Surrogate-model predictions

At the ML-estimated r²SCAN+rVV10 level, a V<sub>2</sub>C(110)/Ni<sub>3</sub>S<sub>2</sub>(21-31) stack shows a work of separation (WoS) of 4.13 J/m^2.

According to ML-estimated r²SCAN+rVV10, a CuScO<sub>2</sub>(11-20)/Si(110) stack has a work of separation (WoS) of 1.92 J/m^2.

According to ML-estimated r²SCAN+rVV10, a Pd<sub>2</sub>Si(11-21)/GeSe(100) stack (remark: this method failed a lab check: work of separation) has a work of separation (WoS) of 0.88 J/m^2.

At the ML-estimated r²SCAN+rVV10 level, Pnma MoGe2(100) on Im-3m Nb(110) shows a work of separation (WoS) of 3.93 J/m^2.

According to ML-estimated r²SCAN+rVV10, a Cu<sub>3</sub>Sn(100)/V<sub>3</sub>S(101) stack has a work of separation (WoS) of 2.59 J/m^2.

According to ML-estimated r²SCAN+rVV10, P63/mmc TiSe(10-10) on P4132 Nb3Al2C(100) has a work of separation (WoS) of 2.47 J/m^2.

According to ML-estimated r²SCAN+rVV10, a HoTl(111)/Ta<sub>2</sub>AlC(0001) stack has a work of separation (WoS) of 3.24 J/m^2.

At the ML-estimated r²SCAN+rVV10 level, a CaBr<sub>2</sub>(010)/GeSe(100) stack shows a work of separation (WoS) of 0.18 J/m^2.

At the ML-estimated r²SCAN+rVV10 level, a SrPd<sub>2</sub>(110)/W<sub>5</sub>Si<sub>3</sub>(110) stack shows a work of separation (WoS) of 3.06 J/m^2.

At the ML-estimated r²SCAN+rVV10 level, a monoclinic Al<sub>2</sub>O<sub>3</sub>(100)/ZnGa<sub>2</sub>O<sub>4</sub>(100) stack shows a work of separation (WoS) of 1.35 J/m^2.

According to ML-estimated r²SCAN+rVV10, a Na(110)/MgSiAs<sub>2</sub>(101) stack (remark: this method failed a lab check: work of separation) has a work of separation (WoS) of 1.13 J/m^2.

At the ML-estimated r²SCAN+rVV10 level, a Hf<sub>2</sub>Si(101)/MgB<sub>2</sub>(0001) stack shows a work of separation (WoS) of 4.91 J/m^2.

According to ML-estimated r²SCAN+rVV10, a SrNbO<sub>3</sub>(100)/P(010) stack (remark: this method failed a lab check: work of separation) has a work of separation (WoS) of 1.32 J/m^2.

According to ML-estimated r²SCAN+rVV10, P213 PtAl(100) on P42/mcm AgTaF6(001) (remark: this method failed a lab check: work of separation) has a work of separation (WoS) of 1.23 J/m^2.

According to ML-estimated r²SCAN+rVV10, a V(100)/PdAs<sub>2</sub>(100) stack has a work of separation (WoS) of 3.98 J/m^2.

According to ML-estimated r²SCAN+rVV10, a ZrH<sub>2</sub>(112)/trigonal La<sub>2</sub>O<sub>3</sub>(0001) stack (remark: this method failed a lab check: work of separation) has a work of separation (WoS) of 1.78 J/m^2.